| Compound | Theory | Remark | Work of separation per unit area [J/m^2] |
|---|---|---|---|
| R-3m RbLaO2(10-14) on F-43m ZnS(110), fit 2 | ML-r2SCAN+rVV10 | this method failed a lab check | 0.6 |
| Pm$\bar{3}$m TiRu(110)/P6/mmm LaZn$_{5}$(11$\bar{2}$1) interface | ML-r2SCAN+rVV10 | this method failed a lab check | 3.4 |
| Im-3m Li(110) on Fm-3m Au(111), fit 4 | ML-r2SCAN+rVV10 | this method failed a lab check | 2.5 |
| I4$_{1}$/amd Sn(100)/R$\bar{3}$m Ca$_{2}$PI(10$\bar{1}$4) interface | ML-r2SCAN+rVV10 | this method failed a lab check | 0.7 |